Approximate values from a learned model for materials that may not exist (not first-principles results):

ML-r²SCAN run on lithium vanadium titanium selenide (Li3VTi2Se6) (C2/m) finished: estimated electronic band gap = 0.00 eV
ML-r²SCAN with HSE06's shift run on amorphous Ge66Ta26Si8 oxynitride with 45% N (remark: a learned potential made the glass; this method failed a lab check) finished: estimated Tauc gap energy ET = 3.38 eV